Surrogate-model predictions

Q: What does ML-estimated HSE06 give for a Na_i interstitial beside Zn on the Zr site in monoclinic ZrO2 (remark: shallow levels aren't counted)?
A: The ε(0/-1) above the valence band maximum is 1 eV.

Task: estimate the ML-HSE06 result for chlorine substituting for oxygen next to silicon replacing an oxygen atom in beta-Ga2O3 [C2/m] (remark: shallow levels aren't counted).
Answer: +3/+1 level relative to the VBM 2.16 eV

Task: estimate the ML-predicted HSE06 result for an extra, interstitial N atom beside a Fe_Hf substitution in monoclinic HfO2 [P21/c] (remark: shallow levels aren't counted).
Answer: position of the -1/-2 level above the VBM 3.24 eV

Q: What does ML-HSE06 give for Y substituting for Al directly beside the Mo_Al substitutional defect in α-Al2O3 [R-3c] (remark: shallow levels aren't counted)?
A: The ε(+2/+1) above the valence band maximum is 2.67 eV.

Q: What does estimated HSE06 give for Ga on Si's site next to Zn on Ge's site in zinc-blende SiGe [F-43m] (an ordered alloy) (remark: shallow levels aren't counted)?
A: The position of the -2/-3 level above the VBM is 0.55 eV.

Task: estimate the estimated HSE06 result for substitutional Be on the W site with the Li_i defect as its nearest neighbour in bulk 2H-WS2 (remark: shallow levels aren't counted).
Answer: 0/-1 thermodynamic level (from VBM) 0.01 eV

Q: What does surrogate HSE06 give for Mg on Al's site next to interstitial N in zinc-blende AlAs [F-43m] (remark: shallow levels aren't counted)?
A: The transition level above valence band (0/-1) is 0.93 eV.

Q: What does ML-estimated HSE06 give for the Ti_Zn substitutional defect as a nearest neighbour of the O_Zn substitutional defect in crystalline InGaZnO4, with Ga and Zn ordered in rows (remark: shallow levels aren't counted)?
A: The location of ε(+3/+2) above the valence band edge is 0.86 eV.

Task: estimate the ML-HSE06 result for substitutional Te on the N site with C on the Ga sublattice as its nearest neighbour in wurtzite GaN [P63mc] (remark: shallow levels aren't counted).
Answer: transition level above valence band (+2/+1) 2.7 eV

Q: What does estimated HSE06 give for the C_Si-Nb_Si pair in beta-Si3N4 (remark: shallow levels aren't counted)?
A: The transition level for -4/-5 relative to the VBM is 5.76 eV.

Q: What does ML-predicted HSE06 give for the Pt-on-C substitution as a nearest neighbour of Mg on the Si sublattice in 4H-SiC [P63mc] (remark: shallow levels aren't counted)?
A: The 0/-1 level, VBM-referenced is 1.88 eV.

Task: estimate the ML-HSE06 result for the nearest-neighbour pair of a vacancy on the N sublattice and Zr substituting for Si in Si2N2O [Cmc21] (remark: shallow levels aren't counted).
Answer: (-2/-3) level measured from the valence band maximum 6.49 eV

Q: What does ML-predicted HSE06 give for a complex of the Zn_La substitutional defect and the V_La defect at nearest-neighbour separation in A-type La2O3 (remark: shallow levels aren't counted)?
A: The transition level above valence band (0/-1) is 1.11 eV.

Task: estimate the estimated HSE06 result for lanthanum at an yttrium site beside hafnium in place of one yttrium atom in bixbyite Y2O3 (remark: shallow levels aren't counted).
Answer: ε(0/-1) referenced to the valence band edge 5.42 eV

Task: estimate the ML-predicted HSE06 result for the nearest-neighbour pair of Hf occupying one Al site and an extra Mn atom between lattice sites in wurtzite AlN (remark: shallow levels aren't counted).
Answer: location of ε(0/-1) above the valence band edge 5.22 eV

Q: What does ML-predicted HSE06 give for the first-neighbour pair formed by Si occupying one Ga site and Mn at an interstitial site in zinc-blende GaAs [F-43m] (remark: shallow levels aren't counted)?
A: The transition level above valence band (+2/+1) is 0.52 eV.